Estimates for ideal, clean interfaces

Ti$_{2}$GaC(0001) (P6$_{3}$/mmc) deposited on HgCdTe$_{2}$(100) (P-4m2) [zincblende (110)] was studied in ML-estimated r2SCAN+rVV10 (remark: this method failed a lab check: work of separation), where its work of separation equals 2.67 J/m².
nickel(111) (Fm-3m) deposited on KGa$_{3}$(112) (I-4m2) was studied in ML-estimated r2SCAN+rVV10 (remark: this method failed a lab check: work of separation), where its work of separation equals 2.47 J/m².
P63/mmc MnTe(10-12) on Pnma PbBr2(001) was studied in ML-estimated r2SCAN+rVV10, where its work of separation equals 0.43 J/m².
YGe(010) (Cmcm) deposited on cobalt(110) (Fm-3m) was studied in ML-estimated r2SCAN+rVV10, where its work of separation equals 2.96 J/m².
Within ML-estimated r2SCAN+rVV10, Pm-3m YPd3(100) on I4/mcm Mo2B(211) is found to have a work of separation of 3.76 J/m².
pentatitanium trisilicide (10-10) (P6$_{3}$/mcm) deposited on trimolybdenum silicide (100) (Pm-3n) was studied in ML-estimated r2SCAN+rVV10, where its work of separation equals 4.37 J/m².
Within ML-estimated r2SCAN+rVV10, barium magnesium niobate (10-12) (P-3m1) deposited on strontium zirconate (110) (Pm-3m) is found to have a work of separation of 2.73 J/m².
Within ML-estimated r2SCAN+rVV10, tungsten(100) (Im-3m) deposited on diyttrium carbide (0001) (R-3m) is found to have a work of separation of 2.91 J/m².
Within ML-estimated r2SCAN+rVV10, TiGa$_{3}$(112) (I4/mmm) deposited on Ca$_{3}$Ti$_{2}$O$_{7}$(110) (Cmc2$_{1}$) (remark: this method failed a lab check: work of separation) is found to have a work of separation of 1.27 J/m².
Within ML-estimated r2SCAN+rVV10, CdZnTe$_{2}$(100) (P-4m2) [zincblende (110)] deposited on RbSmO$_{2}$(10-14) (R-3m) is found to have a work of separation of 0.46 J/m².
V$_{6}$Si$_{5}$(010) (Ibam) deposited on discandium carbide (0001) (P-3m1) was studied in ML-estimated r2SCAN+rVV10, where its work of separation equals 3.43 J/m².
Within ML-estimated r2SCAN+rVV10, Fmmm Rb2P3(111) on P63mc CdS(10-10) is found to have a work of separation of 0.58 J/m².
Pmc21 AlInN2(110) [wurtzite (10-10)] on P42/nmc ZrO2(101) was studied in ML-estimated r2SCAN+rVV10, where its work of separation equals 1.99 J/m².
Within ML-estimated r2SCAN+rVV10, FeAl$_{6}$(001) (Cmcm) deposited on NdCd(100) (Pm-3m) is found to have a work of separation of 2.74 J/m².
boron nitride (0001) (P6$_{3}$/mmc) deposited on ruthenium diphosphide (001) (Pnnm) was studied in ML-estimated r2SCAN+rVV10, where its work of separation equals 0.46 J/m².
Within ML-estimated r2SCAN+rVV10, tungsten mononitride (0001) (P-6m2) deposited on barium iodide (001) (Pnma) (remark: this method failed a lab check: work of separation) is found to have a work of separation of 0.81 J/m².